At the ML-DFT (r2SCAN) level, amorphous Si64Al31Ta5 oxide (remark: a learned potential made the glass) shows a predicted energy gap including band tails of 4.4 eV. According to ML-DFT (r2SCAN), a neutral oxygen vacancy in B2HgO4 (C2/m, No. 12) (O-rich) has a formation energy E_f of 3.3 eV. According to ML-DFT (r2SCAN), glassy SiO2–Ta2O5–Y2O3 (56.1 mol% SiO2, 25.2 mol% Ta2O5, 18.7 mol% Y2O3) (remark: a learned potential made the glass) has an E_form of -3.2 eV per atom. At the ML-r2SCAN+rVV10 level, Ti2C(111) grown on AlGa3N4(010) [wurtzite (11-20)] (remark: this method failed a lab check) shows a work of interfacial separation of 3.9 J m-2. According to ML-DFT (r2SCAN), BaAgAuBi2 (P21/m) has an electrical resistivity at 300 K of 39 μΩ-cm. At the ML-DFT (r2SCAN) level, a-Co65W13B22 (at.%) (remark: a learned potential made the glass) shows a material density of 10.5 g/cc. At the ML-r2SCAN+rVV10 level, glassy B2O3–Al2O3–Na2O–CaO (40.2 mol% B2O3, 39.3 mol% Al2O3, 7.5 mol% Na2O, 13.1 mol% CaO) (remark: a learned potential made the glass) shows an E_form of -2.9 eV per atom. According to ML-r2SCAN with HSE06 band edges, the Ca/ZnO(0001) contact (remark: this method failed a lab check) has an n-type SBH of 0.0 eV. According to ML-r2SCAN+rVV10, Rh(001) deposited on TiSi(001) (remark: this method failed a lab check) has a work of separation (WoS) of 5.1 J m-2. At the ML-DFT (r2SCAN) level, SrAu2NbS4 (Pmma, No. 51) shows a predicted band gap of 0.0 eV. According to ML-hybrid DFT (HSE06), Ca(BBr4)2 (Fddd, No. 70) has a high-frequency dielectric constant of 3.0. According to an ML model of a learned potential, amorphous N89Sc11 oxynitride with 11% N has a mass density ρm of 3.3 g/cc. According to ML-hybrid DFT (HSE06), Cs6SI2Cl2 (C2/m) has a predicted band gap of 3.0 eV. At the ML-DFT (r2SCAN) level, BaSi7N10 (Pc) (remark: without LO-TO splitting) shows a highest Γ-point phonon frequency of 1188 1/cm. According to ML-r2SCAN+rVV10, Li2HfCuRhS4 (P-1, No. 2) has a static εr of 24. According to ML-r2SCAN+rVV10, Tc4Os6F5 (Fd-3m) has an enthalpy of formation of -0.7 eV per atom.